These calculated values have been blurred a little, so none is exact

Q: What does approximate HSE06 give for Mg on Ti's site next to Mg on Ti's site in anatase TiO2 in I41/amd (remark: the host may rearrange around Mg_Ti–Mg_Ti(-1))?
A: The ε(4−/−) − Ev is 1.4 eV.

Task: estimate the approximate HSE06 result for the V_N–Ga_Al complex in wurtzite AlN.
Answer: ε(2−/−) − Ev 4.8 eV

Q: What does approximate HSE06 give for the Cᵢ–Sc_Si complex in 4H-SiC?
A: The ε(−/0) − Ev is 2.15 eV.

Task: estimate the approximate HSE06 result for Cu on Zn's site next to N on O's site in wurtzite ZnO in P63mc.
Answer: ε(0/2+) − Ev 1.02 eV

Q: What does approximate HSE06 give for the Cᵢ–Te_Si complex in diamond cubic Si in Fd-3m (remark: the host may rearrange around Te_Si–C_i(+1))?
A: The ε(+/2+) − Ev is 0.22 eV.

Q: What does approximate HSE06 give for the Hᵢ–Hᵢ complex in β-Si₃N₄ in P6₃/m?
A: The ε(0/2+) − Ev is 1.37 eV.

Task: estimate the approximate HSE06 result for the Ge_Si–C_O complex in α-quartz SiO₂ (remark: C_O–Ge_Si can rearrange into a lower defect).
Answer: ε(2−/−) − Ev 5.76 eV

Q: What does approximate HSE06 give for Zr on Ga's site next to a vacancy of Ga in β-Ga2O3 in C2/m (remark: Zr_Ga–v_Ga(+2) can rearrange into a lower defect; the host may rearrange around Zr_Ga–v_Ga(+2); the host may rearrange around Zr_Ga–v_Ga(+1); Zr_Ga–v_Ga can rearrange into a lower defect)?
A: The ε(+/2+) − Ev is 0.83 eV.

Q: What does approximate HSE06 give for the Mg_C–B_C complex in C in Fd-3m?
A: The ε(2−/−) − Ev is 4.26 eV.

Q: What does approximate HSE06 give for the V_Te–Cl_Te complex in zincblende ZnTe (remark: the host may rearrange around Cl_Te–v_Te(+1))?
A: The ε(+/3+) − Ev is 0.32 eV.

Task: estimate the approximate HSE06 result for the point defect Li_Ga in wurtzite GaN.
Answer: ε(2−/−) − Ev 1.29 eV

Task: estimate the approximate HSE06 result for the V_P–Si_In complex in zincblende InP.
Answer: ε(2+/3+) − Ev 0.06 eV